* Sc2Te2Se (space group Imm2): ML-r2SCAN+rVV10 enthalpy of formation -1.58 eV atom⁻¹
* hexagonal MnVAs (space group P-62m, hexagonal): ML-r2SCAN enthalpy of formation -0.49 eV atom⁻¹
* tetragonal Sr3Sn2 (space group P43212, tetragonal): ML-r2SCAN enthalpy of formation -0.75 eV atom⁻¹
* orthorhombic Ba2IrZn (space group Amm2, orthorhombic): ML-r2SCAN enthalpy of formation -0.22 eV atom⁻¹
* ScY24Al7N32 (space group P1): ML-r2SCANh enthalpy of formation -1.79 eV atom⁻¹
* MgMo2Se4 (space group Fd-3m): ML-r2SCAN+rVV10 enthalpy of formation -0.78 eV atom⁻¹
* rhombohedral BaCa2Ag2Ge2 (space group R-3m, rhombohedral): ML-r2SCAN enthalpy of formation -0.55 eV atom⁻¹
* triclinic C18H26N6O10 (space group P-1, triclinic): ML-r2SCAN+rVV10 enthalpy of formation -0.41 eV atom⁻¹
* monoclinic titanium(III) phosphate (space group C2/c, monoclinic): ML-r2SCAN+U enthalpy of formation -2.86 eV atom⁻¹
* monoclinic Np3Fe2Ge3 (space group P21/m, monoclinic): ML-r2SCAN enthalpy of formation -0.39 eV atom⁻¹
* monoclinic LaNi2SnGe (space group C2/c, monoclinic): ML-r2SCAN enthalpy of formation -0.61 eV atom⁻¹
* Mn5Cr6Rh4W6 (space group P4/nmm): ML-r2SCAN enthalpy of formation -0.03 eV atom⁻¹